Approximate values from a learned model for possibly hypothetical materials.

compound; symmetry; system; method; surface energy σ [J/m²]
CsPd2As4; #139; (110)-oriented surface; ML-r2SCAN; 0.3
NbRhAuZn; P4mm; (100) surface; ML-PBEsol; 2.1